Learned estimates of DFT results (not first-principles results).

Na10TaW2SbS16 [I-4], (102) surface / ML-r2SCAN / IP: 5.11 eV
TaZrAcO$_{6}$ [P2/m, #10] / ML-PBE0 / estimated bandgap energy: 6.36 eV
PdSn$_{3}$/SiGe(110) interface / ML-r2SCAN with HSE06 band edges (remark: this method failed a lab check) / Schottky barrier height for electrons: 0.83 eV
BaThGeO5 [C2/c] / ML-r2SCAN / ε(0): 16.2
IrBa$_{5}$Sc$_{2}$ [C2, #5] / ML-r2SCAN / unscreened plasma frequency: 1.40 eV
cubic SrO(100)/cubic ZnGa$_{2}$O$_{4}$(100) heterostructure / ML-r2SCAN+rVV10 with HSE06 band edges / valence band offset (SrO relative to ZnGa$_{2}$O$_{4}$): 1.61 eV
Cu$_{2}$Pt$_{3}$La [P6/mmm, #191], (21$\bar{3}$1) facet / ML-r2SCAN / surface energy γ: 1.67 J/m^2
beta-hafnium oxide phosphate / ML-r2SCAN / hole effective mass m$_{h}$*: 3.4 mₑ
AlAgGeS$_{4}$ [P$\bar{1}$, #2] / ML-r2SCAN / hole effective mass m$_{h}$*: 2.10 mₑ
CdBaSi$_{2}$O$_{6}$ [Pmn2$_{1}$, #31], (010) facet, from the bulk band edges / ML-r2SCAN / IP: 6.67 eV
CoGe4 [Pnnm], neutral Co vacancy, Co-rich / ML-r2SCAN / E$_{f}$: 1.74 eV
RbNa2F4 [C2/c] / ML-r2SCAN / hole effective mass m$_{h}$*: 15.3 mₑ
CuNiHf$_{6}$ [Pm$\bar{3}$, #200] / ML-r2SCAN / shear modulus: 40.4 GPa
interface of CdSe with Al$_{0.125}$In$_{0.875}$As grown on MgTe(001) / ML-HSE06 + SOC (remark: this method failed a lab check) / valence band offset (CdSe relative to In$_{0.875}$Al$_{0.125}$As): -0.73 eV
Ga$_{4}$CdSr [Cmcm, #63] / ML-r2SCAN / shear modulus: 23.8 GPa
a-Zr$_{0.62}$La$_{0.19}$Ti$_{0.19}$O$_{1.905}$ / ML-r2SCAN+rVV10 (remark: a learned potential made the glass) / density: 5.41 g/cm^3
2L-PtI$_{2}$ / ML-r2SCAN+rVV10 (remark: this method failed a lab check) / W$_{sep}$: 0.313 J/m^2
interface of Ag$_{0.5}$Na$_{0.5}$NbO$_{3}$ with KNb$_{0.25}$Ta$_{0.75}$O$_{3}$ grown on LaSc$_{0.25}$In$_{0.75}$O$_{3}$(001) / an ML model of a dielectric-dependent hybrid + SOC (remark: this method failed a lab check) / valence band offset (Na$_{0.5}$Ag$_{0.5}$NbO$_{3}$ relative to KTa$_{0.75}$Nb$_{0.25}$O$_{3}$): 0.45 eV
VCo2Ga on In2AsP(001) / ML-r2SCAN with HSE06 band edges (remark: this method failed a lab check) / Schottky barrier height for electrons: -0.09 eV
NiAl [Immm], (011) surface / ML-r2SCAN / surface energy γ: 2.04 J/m^2
(Gd,Sm)O$_{x}$-inserted amorphous SiO$_{2}$/HfO$_{2}$ (inserted cations: 50% Gd, 50% Sm) / ML-r2SCAN (remark: a learned potential made the glass; this method failed a lab check; the HfO2 is largely crystalline) / threshold voltage shift: -0.475 V
tetragonal Cu$_{2}$ZnGeSe$_{4}$(001) with a fcc Ag(100) overlayer / ML-r2SCAN+rVV10 with HSE06 band edges (remark: this method failed a lab check) / Schottky barrier height for electrons: 0.09 eV
Cd$_{2}$HgS$_{3}$ [Cc, #9], As$_\text{S}$ center / an ML model of the study of a defect (r2SCAN+rVV10, against HSE06's band edges) (remark: further charges may be stable) / ΔH$_{f}$ of the defect at E$_{F}$ = E$_{VBM}$ + E$_{g}$/2 in its most favorable growth limit: 1.54 eV
Zn$_{2}$V$_{3}$Ba$_{5}$Se$_{5}$F$_{20}$ [Pca2$_{1}$, #29] / ML-r2SCAN+U / bulk modulus B: 45.1 GPa
amorphous Ba67Ti33 oxide / ML-r2SCAN (remark: a learned potential made the glass) / low-frequency dielectric constant: 15.7
La$_{0.44}$Ni$_{0.43}$Sn$_{0.13}$ amorphous alloy / ML-r2SCAN (remark: a learned potential made the glass) / energy of formation: -0.34 eV per atom
FeMnN$_{2}$ [P$\bar{4}$m2, #115], (001) facet / ML-r2SCAN / E$_{vac}$ − E$_{F}$: 4.63 eV
NbNaO$_{2}$ [P6$_{3}$/mmc, #194], v$_\text{O}$ center / ML-HSE06 (remark: further charges may be stable) / ε(0/-1) − E$_{v}$: 1.65 eV
amorphous Si54Co39Te7 oxide / ML-r2SCAN with HSE06's shift (remark: a learned potential made the glass; this method failed a lab check) / estimated Tauc gap: 4.29 eV
Au$_{2}$Mo$_{3}$N$_{2}$ [P$\bar{3}$m1, #164], (10$\bar{1}$0) facet / ML-r2SCAN / E$_{vac}$ − E$_{F}$: 4.72 eV
Zn$_{4}$AgSc [F$\bar{4}$3m, #216] / ML-r2SCAN / unscreened plasma frequency: 3.90 eV
Imm2 SrSi6N8(010) on P-31m InSiTe3(0001) / ML-r2SCAN+rVV10 with HSE06 band edges / valence band offset (SrSi$_{6}$N$_{8}$ relative to InSiTe$_{3}$): -1.44 eV